Properties predicted by machine learning (not simulated directly):

With an ML model of a dielectric-dependent hybrid+SOC, we obtain for the Ba0.5Sr0.5Hf0.5Sn0.5O3–PbTiO3 heterointerface on a (001) Ba0.5Pb0.5Sn0.5Ti0.5O3 substrate (remark: this method failed a lab check) a conduction-band edge of PbTiO3 above that of Ba0.5Sr0.5Hf0.5Sn0.5O3 of -2.8 eV.
Calculations on the β-Al0.25In0.25Ga1.5O3–β-Al0.75In0.5Ga0.75O3 heterointerface on a (010) β-In0.25Ga1.75O3 substrate with an ML model of a dielectric-dependent hybrid+SOC (remark: this method failed a lab check) yield a conduction-band edge of β-Al0.75In0.5Ga0.75O3 above that of β-Al0.25In0.25Ga1.5O3 of 0.0 eV.
With an ML model of a dielectric-dependent hybrid+SOC, we obtain for CaSnO3/LaAlO3 on NdGaO3(001) (remark: this method failed a lab check) a conduction-band edge of LaAlO3 above that of CaSnO3 of 0.9 eV.
With an ML model of a dielectric-dependent hybrid+SOC, we obtain for K0.5Ag0.5TaO3/BaTiO3 on PbHf0.75Sn0.25O3(001) (remark: this method failed a lab check) a conduction-band edge of BaTiO3 above that of K0.5Ag0.5TaO3 of -0.4 eV.
With an ML model of a dielectric-dependent hybrid+SOC, we obtain for the K0.5Na0.5Ta0.5Nb0.5O3–AgSbO3 heterointerface on a (001) AgNbO3 substrate (remark: this method failed a lab check) a conduction-band edge of AgSbO3 above that of K0.5Na0.5Ta0.5Nb0.5O3 of -1.9 eV.
Calculations on the SrHfO3–PbZrO3 heterointerface on a (001) BiScO3 substrate with an ML model of a dielectric-dependent hybrid+SOC (remark: this method failed a lab check) yield a conduction-band edge of PbZrO3 above that of SrHfO3 of -1.7 eV.
Calculations on the SrSnO3–SrxPb1−xSnO3 (x = 0.5) heterointerface on a (001) KTa0.25Nb0.75O3 substrate with an ML model of a dielectric-dependent hybrid+SOC (remark: this method failed a lab check) yield a conduction-band edge of Sr0.5Pb0.5SnO3 above that of SrSnO3 of 0.1 eV.
Calculations on LaGaO3/Ba0.5Sr0.5TiO3 on BaTiO3(001) with an ML model of a dielectric-dependent hybrid+SOC (remark: this method failed a lab check) yield a conduction-band edge of Ba0.5Sr0.5TiO3 above that of LaGaO3 of -1.9 eV.
With an ML model of a dielectric-dependent hybrid+SOC, we obtain for the NaTaO3–CaSnO3 heterointerface on a (001) KTaO3 substrate (remark: this method failed a lab check) a conduction-band edge of CaSnO3 above that of NaTaO3 of 0.2 eV.
Calculations on the AgTaO3–KxNa1−xNbO3 (x = 0.5) heterointerface on a (001) AgTaO3 substrate with an ML model of a dielectric-dependent hybrid+SOC (remark: this method failed a lab check) yield a conduction-band edge of K0.5Na0.5NbO3 above that of AgTaO3 of -0.8 eV.
With an ML model of a dielectric-dependent hybrid+SOC, we obtain for the LaxBi1−xInO3 (x = 0.5)–CaHfxTi1−xO3 (x = 0.25) heterointerface on a (001) KTaO3 substrate (remark: this method failed a lab check) a conduction-band edge of CaHf0.25Ti0.75O3 above that of La0.5Bi0.5InO3 of -1.0 eV.
With an ML model of a dielectric-dependent hybrid+SOC, we obtain for the β-Al1.25In0.25Ga0.5O3–β-AlxIn1−xGaO3 (x = 0.75) heterointerface on a (−201) β-Ga2O3 substrate (remark: this method failed a lab check) a conduction-band edge of β-Al0.75In0.25GaO3 above that of β-Al1.25In0.25Ga0.5O3 of -0.3 eV.
Calculations on NaSbO3/LaGaO3 on NaNb0.75Sb0.25O3(001) with an ML model of a dielectric-dependent hybrid+SOC (remark: this method failed a lab check) yield a conduction-band edge of LaGaO3 above that of NaSbO3 of 3.0 eV.
With an ML model of a dielectric-dependent hybrid+SOC, we obtain for β-Al0.5In0.25Ga1.25O3/β-Al1.5In0.25Ga0.25O3 on β-AlGaO3(010) (remark: this method failed a lab check) a conduction-band edge of β-Al1.5In0.25Ga0.25O3 above that of β-Al0.5In0.25Ga1.25O3 of 0.8 eV.
Calculations on the β-(AlxGa1−x)2O3 (x = 0.25)–β-(AlxGa1−x)2O3 (x = 0.625) heterointerface on a (001) β-Al0.5In0.5GaO3 substrate with an ML model of a dielectric-dependent hybrid+SOC (remark: this method failed a lab check) yield a conduction-band edge of β-Al1.25Ga0.75O3 above that of β-Al0.5Ga1.5O3 of 0.7 eV.
With an ML model of a dielectric-dependent hybrid+SOC, we obtain for the La0.5Y0.5Al0.5In0.5O3–SrxPb1−xHfO3 (x = 0.5) heterointerface on a (001) LaGaO3 substrate (remark: this method failed a lab check) a conduction-band edge of Sr0.5Pb0.5HfO3 above that of La0.5Y0.5Al0.5In0.5O3 of -1.5 eV.
Calculations on the YScO3–BaZrO3 heterointerface on a (001) BaSn0.25Ti0.75O3 substrate with an ML model of a dielectric-dependent hybrid+SOC (remark: this method failed a lab check) yield a conduction-band edge of BaZrO3 above that of YScO3 of -1.6 eV.
Calculations on YInO3/KTa0.5Nb0.5O3 on KTaO3(001) with an ML model of a dielectric-dependent hybrid+SOC (remark: this method failed a lab check) yield a conduction-band edge of KTa0.5Nb0.5O3 above that of YInO3 of -1.7 eV.
Calculations on BaSnO3/Ca0.5Pb0.5ZrO3 on PrScO3(001) with an ML model of a dielectric-dependent hybrid+SOC (remark: this method failed a lab check) yield a conduction-band edge of Ca0.5Pb0.5ZrO3 above that of BaSnO3 of 2.5 eV.
Calculations on the LaxY1−xGaO3 (x = 0.5)–LaAlxSc1−xO3 (x = 0.5) heterointerface on a (001) KTaO3 substrate with an ML model of a dielectric-dependent hybrid+SOC (remark: this method failed a lab check) yield a conduction-band edge of LaAl0.5Sc0.5O3 above that of La0.5Y0.5GaO3 of 0.7 eV.
Calculations on the SrxPb1−xSnO3 (x = 0.5)–K0.5Ag0.5Ta0.75Sb0.25O3 heterointerface on a (001) LaScO3 substrate with an ML model of a dielectric-dependent hybrid+SOC (remark: this method failed a lab check) yield a conduction-band edge of K0.5Ag0.5Ta0.75Sb0.25O3 above that of Sr0.5Pb0.5SnO3 of 0.0 eV.
Calculations on the β-Ga2O3–β-Al0.75In0.5Ga0.75O3 heterointerface on a (−201) β-Al0.5Ga1.5O3 substrate with an ML model of a dielectric-dependent hybrid+SOC (remark: this method failed a lab check) yield a conduction-band edge of β-Al0.75In0.5Ga0.75O3 above that of β-Ga2O3 of 0.1 eV.
Calculations on the PbZrxGe1−xO3 (x = 0.5)–KTaO3 heterointerface on a (001) CaTiO3 substrate with an ML model of a dielectric-dependent hybrid+SOC (remark: this method failed a lab check) yield a conduction-band edge of KTaO3 above that of PbZr0.5Ge0.5O3 of -0.4 eV.
With an ML model of a dielectric-dependent hybrid+SOC, we obtain for the KTaO3–KNbxSb1−xO3 (x = 0.5) heterointerface on a (001) GdScO3 substrate (remark: this method failed a lab check) a conduction-band edge of KNb0.5Sb0.5O3 above that of KTaO3 of 0.6 eV.
With an ML model of a dielectric-dependent hybrid+SOC, we obtain for the LaScO3–SrSnO3 heterointerface on a (001) SrTiO3 substrate (remark: this method failed a lab check) a conduction-band edge of SrSnO3 above that of LaScO3 of -2.4 eV.
Calculations on the BaSnO3–LaScxIn1−xO3 (x = 0.25) heterointerface on a (001) Ba0.5Pb0.5SnO3 substrate with an ML model of a dielectric-dependent hybrid+SOC (remark: this method failed a lab check) yield a conduction-band edge of LaSc0.25In0.75O3 above that of BaSnO3 of 2.9 eV.
With an ML model of a dielectric-dependent hybrid+SOC, we obtain for the CaSnO3–SrHfO3 heterointerface on a (001) SrSnO3 substrate (remark: this method failed a lab check) a conduction-band edge of SrHfO3 above that of CaSnO3 of 2.0 eV.
Calculations on the SrSnO3–BaxPb1−xTiO3 (x = 0.5) heterointerface on a (001) PbSnO3 substrate with an ML model of a dielectric-dependent hybrid+SOC (remark: this method failed a lab check) yield a conduction-band edge of Ba0.5Pb0.5TiO3 above that of SrSnO3 of -0.3 eV.
With an ML model of a dielectric-dependent hybrid+SOC, we obtain for LaAl0.75Sc0.25O3/KTa0.75Sb0.25O3 on KSbO3(001) (remark: this method failed a lab check) a conduction-band edge of KTa0.75Sb0.25O3 above that of LaAl0.75Sc0.25O3 of -2.1 eV.
Calculations on the LaAlxIn1−xO3 (x = 0.5)–PbSnxTi1−xO3 (x = 0.5) heterointerface on a (001) K0.5Ag0.5NbO3 substrate with an ML model of a dielectric-dependent hybrid+SOC (remark: this method failed a lab check) yield a conduction-band edge of PbSn0.5Ti0.5O3 above that of LaAl0.5In0.5O3 of -2.2 eV.
Calculations on the LaAlxIn1−xO3 (x = 0.75)–La0.5Y0.5Al0.75Sc0.25O3 heterointerface on a (001) K0.5Ag0.5TaO3 substrate with an ML model of a dielectric-dependent hybrid+SOC (remark: this method failed a lab check) yield a conduction-band edge of La0.5Y0.5Al0.75Sc0.25O3 above that of LaAl0.75In0.25O3 of 0.5 eV.
Calculations on β-Al1.25In0.5Ga0.25O3/β-Al0.75Ga1.25O3 on β-Al1.25In0.5Ga0.25O3(−201) with an ML model of a dielectric-dependent hybrid+SOC (remark: this method failed a lab check) yield a conduction-band edge of β-Al0.75Ga1.25O3 above that of β-Al1.25In0.5Ga0.25O3 of -0.1 eV.